Estimated by a model fitted to DFT

formula	theory	remark	interfacial work of separation [J m-2]
P4/mmm TiAl(101) on P63/mmc AgCoO2(0001)	estimated r2SCAN+rVV10	this method failed a lab check: work of separation	2.66
tetragonal CuAl2(110)/tetragonal InGaAs2(001) [zincblende (100)] interface	estimated r2SCAN+rVV10	this method failed a lab check: work of separation	1.22
Pm-3m NiAl(111) on Cmcm YGe3(001)	estimated r2SCAN+rVV10	-	3.09
C2/m NbSb2(10-1) on P63/mmc Nb4AlC3(0001)	estimated r2SCAN+rVV10	-	2.57
NaCl-type PaAs(100)/TiO2(100) (P4_2/mnm) interface	estimated r2SCAN+rVV10	this method failed a lab check: work of separation	1.66
tetragonal CoPt(100)/orthorhombic Pd2B(010) interface	estimated r2SCAN+rVV10	-	3.77
NaCl-type PaAs(100)/L12 ThRh3(100) interface	estimated r2SCAN+rVV10	-	5.25
tetragonal Ta2Si(112)/palmierite-type Ba3P2O8(0001) interface	estimated r2SCAN+rVV10	this method failed a lab check: work of separation	0.93